Neural-network predictions for possibly hypothetical materials

Ni and Nb on each other's sites in Nb3Ni2 in P4/mbm (charge: 0) was studied in ML-r2SCAN, where its antisite pair formation energy (nearby sites) equals 1.83 eV.

Within ML-optB86b-vdW, Ga2BiTe4 in No. 166 is found to have a predicted band gap Eg of 0.00 eV.

RbLi2TaSe4 in Ama2 was studied in ML-r2SCAN+rVV10, where its electron effective mass m* equals 1.77 m_e.

CuGaS2 in No. 115 was studied in an ML model of an optimally tuned hybrid with spin-orbit coupling, where its predicted band gap Eg equals 1.99 eV.

The (0 1 0) face of V6BiPt in No. 63 was studied in ML-r2SCAN, where its surface energy equals 0.90 J m⁻².

Within ML-r2SCAN+rVV10, Sc4Bi2SbTe in No. 10 is found to have an E_f of -1.06 eV atom⁻¹.

Within ML-r2SCAN+rVV10, Ba5Mg5Si3Sn2S20 in No. 62 (remark: without LO-TO splitting) is found to have a maximum zone-center phonon frequency (no LO-TO splitting) of 574 1/cm.

Within ML-r2SCAN+U, MgTiAsO6 in No. 11 is found to have a B0 of 135 GPa.

The (1 1 0) face of C11H11Fe2NO7S2 in No. 2 (from the bulk band edges) was studied in ML-HSE06, where its ionization potential equals 6.17 eV.

Within ML-r2SCAN+rVV10, In3Cu2Sn in I4/mmm is found to have an E_f of 0.05 eV atom⁻¹.

Within ML-HSE06, an O-for-S substitution (O_S) in BaMo2S3 in No. 2 (remark: further charges may be stable) is found to have an E(0/-1) - E_VBM of 1.50 eV.

Pt3Zn2In2 in Pnma was studied in ML-r2SCAN, where its plasma frequency equals 5.48 eV.

A dilute Sr solute in Au in Fm-3m was studied in ML-r2SCAN, where its E_sol relative to the pure solute element equals -1.39 eV.

Within ML-r2SCAN+rVV10 with HSE06 band edges, monoclinic SrBi2O4(100) on a cubic KCl(100) substrate is found to have a valence band step from the substrate to the film of 1.85 eV.

ZnCrAlTe2Se2 in No. 1 was studied in ML-r2SCAN+rVV10, where its B0 equals 50.0 GPa.

Ba in dilute solid solution in Hf in No. 194 was studied in ML-r2SCAN, where its E_sol relative to the pure solute element equals 3.07 eV.

Within ML-r2SCAN, Ru and Li on each other's sites in Li2Fe2Ru2O9 in P-3c1 (charge: 0) is found to have an antisite pair formation energy (nearby sites) of 1.95 eV.

Within ML-r2SCAN+rVV10, glassy Hf0.79Mg0.21O1.79 (remark: a learned potential made the glass) is found to have a mass density ρm of 8.62 g cm⁻³.

VPt on Si(110), with segregated Ba was studied in ML-r2SCAN, where its interfacial energy equals 0.16 J m⁻².

Within ML-r2SCAN+rVV10, UTl9Ge7As7S10 in No. 156 is found to have an electron effective mass m* of 1.32 m_e.

Within ML-PBEsol, Sc3Ti4O in R-3m is found to have a ρ(300 K) of 131 μΩ cm.

The (0 1 0) face of Ag2SO3 in No. 14 (from the bulk band edges) was studied in ML-r2SCAN, where its ionization potential equals 5.90 eV.

Within an ML model of a dielectric-dependent hybrid+SOC, the β-Al1.5Ga0.5O3/β-Al1.5In0.5O3 heterojunction grown on β-Ga2O3(010) (remark: this method failed a lab check) is found to have a conduction band step from the first layer to the second layer of -0.66 eV.

Within an ML model of a dielectric-dependent hybrid+SOC, KNbO3/YGa0.25Lu0.75O3 on KTa0.5Nb0.5O3(001) (remark: this method failed a lab check) is found to have a conduction band step from the first layer to the second layer of 3.35 eV.

Within ML-r2SCAN+rVV10, glassy Zn0.48In0.3B0.12Ga0.1O1.26 (remark: a learned potential made the glass) is found to have a mass density ρm of 5.68 g cm⁻³.

Within ML-r2SCAN, Sb3Pt in contact with a-Al2O3 (remark: a learned potential made the glass) is found to have a work of separation W_sep without relaxation of 0.20 J m⁻².

A Mg-for-La substitution (Mg_La) in La2Zr2O7 in No. 227 was studied in ML-r2SCAN with HSE06 band edges (remark: further charges may be stable), where its E(0/-1) - E_VBM equals 0.82 eV.

Within ML-HSE06, Sb on P's site in Be2GeSiP4 in I-4 (remark: further charges may be stable) is found to have an E(0/-1) - E_VBM of 1.95 eV.

Within ML-r2SCAN+rVV10, C18H18Br2O in Cc is found to have a hole effective mass of 10.5 m_e.

cubic NdB6(111) on top of trigonal AlPO4(0001) was studied in ML-r2SCAN+rVV10 (remark: this method failed a lab check), where its work of separation W_sep equals 1.28 J m⁻².

Within ML-r2SCAN with HSE06 band edges, Mg5Ga2 on InGaP2(110) (remark: this method failed a lab check) is found to have an electron injection barrier of 0.78 eV.

Ca3Ni5O8 in No. 166 was studied in ML-r2SCAN+U and HSE06, where its high-frequency dielectric constant ε∞ equals 4.30.